Estimates, from a fitted model

ML-estimated zero-frequency dielectric constant:
SrZrSi3O9 = 8.0
Mg4As2S9 = 9.0
H2Ge12O25 = 8.4
Ba0.95Sr0.05TiO3 = 338
R-3c Cd0.02Mg0.98CO3 = 6.9
Ag2Mo2O5 = 18.9
LiCuN = 12.5
Li8GdO6 = 10.9